# Approximate values from a learned model for materials that may not exist (not calculations)

Crystal  Symmetry  Theory  ε1 at 633 nm
ZnNiIr2  P4/mmm  ML-r2SCAN  -14.2
TaVAu2Ir2Al2  #115  ML-r2SCAN  7.7
Pd6Li5Se  #71  ML-r2SCAN  -3.8
AgSb2S4  #71  ML-r2SCAN+rVV10  14.5
Mn6NiPt  #123  ML-r2SCAN  5.6
Ba6Fe12CuSi9Au2  #115  ML-r2SCAN  1.0
Pt2MgIn9  #115  ML-r2SCAN  -22.1
Y2BiSb4  #115  ML-r2SCAN+rVV10  0.8
BaRhZn2  #63  ML-r2SCAN  -5.2
Si21Ag7Te46Pd  #166  ML-r2SCAN+rVV10  10.5
Pd2Cu3  #12  ML-r2SCAN  -9.4
Zr5RuRh4  #123  ML-r2SCAN  -2.1
Ba2RhPd3As4  #115  ML-r2SCAN  -3.8
AgTeS2  #139  ML-r2SCAN  -14.5
La3Rh4Ga2  #12  ML-r2SCAN  1.4
CoIr7  #225  ML-r2SCAN  -22.3
Mn8Al  Fmmm  ML-r2SCAN  0.2
Bi2Ni2ScO4Te2  I4/mmm  ML-r2SCAN+rVV10  7.0
Hf3Ta2V4S16  Pmmm  ML-r2SCAN  10.2
ZnGa6C3O2  #160  ML-r2SCAN  4.6
SrAl3Ir2  #191  ML-r2SCAN  -5.6
ScIn2Si9Ag16  #164  ML-r2SCAN  -8.5
Sr22InGa6Ru8Pt2  #8  ML-r2SCAN  -0.5
MgSc3N4  #221  ML-r2SCAN  1.9
Y10Ga6V  #162  ML-r2SCAN  0.0
ReNi3  #147  ML-r2SCAN  -0.9
Ca3Zn8Au  #160  ML-r2SCAN  -17.8
Ti4ON  #109  ML-r2SCAN  4.0
ScTi2Sn  #123  ML-r2SCAN  0.5
Rh2CoGa  Fm-3m  ML-r2SCAN  5.3
MgCoGa5  #123  ML-r2SCAN  -6.0
ZnAu3Ge  #155  ML-r2SCAN  -16.5